- 6H-SiC (0001) covered by NiGa: ML-r2SCAN with HSE06 band edges (remark: this method failed a lab check) Schottky barrier Φ_n 1.1 eV
- Ge (110) covered by Ca₅Si₃: ML-r2SCAN with HSE06 band edges (remark: this method failed a lab check) Schottky barrier Φ_n 0.6 eV
- Ge (110) covered by YSi: ML-r2SCAN with HSE06 band edges (remark: this method failed a lab check) Schottky barrier Φ_n 0.6 eV
- Si (100) covered by Fe₃Si: ML-r2SCAN with HSE06 band edges (remark: this method failed a lab check) Schottky barrier Φ_n 0.5 eV
- AlSb (001) covered by VSb₂: ML-r2SCAN with HSE06 band edges (remark: this method failed a lab check) Schottky barrier Φ_n 1.1 eV
- GaN (0001̄) covered by Hf: ML-r2SCAN with HSE06 band edges (remark: this method failed a lab check) Schottky barrier Φ_n 0.3 eV
- 4H-SiC (0001̄) covered by AuGa₂: ML-r2SCAN with HSE06 band edges (remark: this method failed a lab check) Schottky barrier Φ_n 2.3 eV
- CdTe (110) covered by ScB₁₂: ML-r2SCAN with HSE06 band edges (remark: this method failed a lab check) Schottky barrier Φ_n 0.0 eV
- Ge (111) covered by ErAu₂: ML-r2SCAN with HSE06 band edges (remark: this method failed a lab check; 4f levels left out) Schottky barrier Φ_n 0.4 eV
- GaP (100) covered by LuSi: ML-r2SCAN with HSE06 band edges (remark: this method failed a lab check) Schottky barrier Φ_n 0.9 eV
- Cd₂SeTe (001) covered by ScNi₂Ga: ML-r2SCAN with HSE06 band edges (remark: this method failed a lab check) Schottky barrier Φ_n -0.3 eV
- O-terminated diamond (100) covered by Pd₂B: ML-r2SCAN with HSE06 band edges (remark: this method failed a lab check) Schottky barrier Φ_n 2.9 eV
- Yb3Si5 on GaN(10-10): ML-r2SCAN with HSE06 band edges (remark: this method failed a lab check) Schottky barrier Φ_n 0.8 eV
- ZnO (101̄0) covered by NbC: ML-r2SCAN with HSE06 band edges (remark: this method failed a lab check) Schottky barrier Φ_n -0.1 eV
- Sn4As3 on GaN(0001): ML-r2SCAN with HSE06 band edges (remark: this method failed a lab check) Schottky barrier Φ_n 0.7 eV
- Si (111) covered by Sc₅Si₃, with Pt segregation: ML-r2SCAN with HSE06 band edges (remark: this method failed a lab check) Schottky barrier Φ_n 0.2 eV
- ZnO (0001̄) covered by VGe₂: ML-r2SCAN with HSE06 band edges (remark: this method failed a lab check) Schottky barrier Φ_n 0.1 eV
- diamond (111) covered by YB₂: ML-r2SCAN with HSE06 band edges (remark: this method failed a lab check) Schottky barrier Φ_n 4.2 eV
- AlN (101̄0) covered by Nb₃Pt: ML-r2SCAN with HSE06 band edges (remark: this method failed a lab check) Schottky barrier Φ_n 2.7 eV
- 6H-SiC (0001) covered by CaSi₂: ML-r2SCAN with HSE06 band edges (remark: this method failed a lab check) Schottky barrier Φ_n 0.8 eV
- ZnTe (110) covered by YRh: ML-r2SCAN with HSE06 band edges (remark: this method failed a lab check) Schottky barrier Φ_n 0.7 eV
- SiGe (100) covered by ScNi₂Ga: ML-r2SCAN with HSE06 band edges (remark: this method failed a lab check) Schottky barrier Φ_n 0.4 eV
- α-Ga₂O₃ (0001) covered by Ti₃SiC₂: ML-r2SCAN with HSE06 band edges (remark: this method failed a lab check) Schottky barrier Φ_n -0.2 eV
- TiSi on O-terminated diamond(001): ML-r2SCAN with HSE06 band edges (remark: this method failed a lab check) Schottky barrier Φ_n 3.1 eV